Surrogate-model predictions

formula & space group & system & theory & remark & result \\
\hline
polar orthorhombic hafnia & Pca21 & substitutional N on the O site neighboring substitutional Li on the Hf site (N_{O}–Li_{Hf}) & ML-predicted HSE06 & - & binding energy E_b (Li_{Hf}[3-] + N_{O}[+] -> (Li_{Hf}–N_{O})[2-], positive = bound) 1.25 eV \\
α-Al2O3 & R-3c & P on Al's site next to interstitial F & ML-HSE06 & shallow levels aren't counted & (3-/5-) level relative to the valence band maximum 7.7 eV \\
4H-silicon carbide & P63mc & substitutional B on the Si site neighboring substitutional Ag on the C site (B_{Si}–Ag_{C}) & estimated HSE06 & shallow levels aren't counted & (2+/+) level relative to the valence band maximum 0.08 eV \\
monoclinic zirconium dioxide & - & native O interstitial neighboring substitutional Sb on the Zr site (O_{i}–Sb_{Zr}) & estimated HSE06 & shallow levels aren't counted & (+/-) level relative to the valence band maximum 2.15 eV \\